According to ML-r2SCAN with HSE06 band edges, Li_Mg in MgIn3ON3 (space group C2/c, monoclinic) (remark: further charges may be stable) has a (1-/0) defect level above the top of the valence band of 0.34 eV.
At the ML-r2SCAN with HSE06 band edges level, N_Se in Na2ScSbSe4 (space group P2/m, monoclinic) (remark: further charges may be stable) shows a (1-/0) defect level above the top of the valence band of 0.01 eV.